ML-r2SCAN+rVV10 with HSE06 band edges predicts that interstitial H in HgCd7Te8 (F-43m) (in the growth that favours it most) (remark: further charges may be stable) has a formation energy with the Fermi level at midgap of 1.70 eV.

ML-r2SCAN+rVV10 predicts that amorphous Al44Si34Hf22 oxide (remark: a learned potential made the glass) has a volumetric mass density of 4.34 g/cm³.

ML-r2SCAN0 gives ordered Ba0.5Ca1.5HfO4 (#3) a static k value of 19.0.

ML-r2SCAN+D3 predicts that amorphous As27Sb14Si8Se51 (remark: a learned potential made the glass) has a formation energy of -0.13 eV per atom.

ML-DFT-r2SCAN predicts that a neutral O vacancy in LaGdZr2O7 (Imma) (O-rich) has an E_form of 6.31 eV.

ML-HSE06 + SOC gives In0.6875Ga0.3125P/In0.875Ga0.125P on In0.375Ga0.625As(001) (remark: this method failed a lab check) a VBO (In0.6875Ga0.3125P relative to In0.875Ga0.125P) of 0.04 eV.

ML-r2SCAN+U predicts that CaHf2Si4O12 (#5) has a hole mass of 4.0 m_e.

ML-DFT-r2SCAN gives TaSn2 (Fddd) (remark: without LO-TO splitting) a highest phonon wavenumber at q = 0 (without LO–TO splitting) of 216 cm⁻¹.

ML-DFT-r2SCAN predicts that Na3TaO4 (sodium orthotantalate) (#121) has an enthalpy of formation of -2.45 eV per atom.

ML-r2SCAN with HSE06 band edges gives the S self-interstitial in Cu5GaO3S (#84) (remark: further charges may be stable) a (+1/0) donor level above the valence band of 0.47 eV.

ML-HSE06 + SOC gives the interface of In0.6875Al0.0625Ga0.25As with GaAsSb (Sb content 25%), (001) orientation, at the in-plane lattice constant of AlAs0.5Sb0.5 (remark: this method failed a lab check) a CBO (GaAs0.75Sb0.25 relative to In0.6875Al0.0625Ga0.25As) of 0.27 eV.

ML-r2SCAN+rVV10 predicts that the CoSi2 (111)/1L MoSe2 junction has an unrelaxed work of separation W_sep of 0.40 J m⁻².